1. ZnSi4O8 in Imm2, (010) surface: ML-r²SCAN surface energy 1.1 J m-2
2. Na3S3Sb(1 0 0) in No. 198: ML-r²SCAN surface energy 0.3 J m-2
3. Ni4O (nickel oxide) in No. 166, (01-12) surface plane: ML-r²SCAN surface energy 1.6 J m-2
4. Ac18Pu9Te2S4 in Pmc21, (102) surface: ML-r²SCAN surface energy 0.7 J m-2
5. Sr3Ca2O5 in Cmmm, (010) surface: ML-r²SCAN+U surface energy 0.7 J m-2
6. Ca3MgTi8F40 (calcium magnesium titanium fluoride) in No. 8, (1 1 1) surface plane: ML-r²SCAN surface energy 0.2 J m-2
7. Bi6SSc12Te2(11-21) in No. 189: ML-r²SCAN surface energy 0.8 J m-2
8. intermetallic La4ScZn(0 0 1) in No. 123: ML-r²SCAN surface energy 0.8 J m-2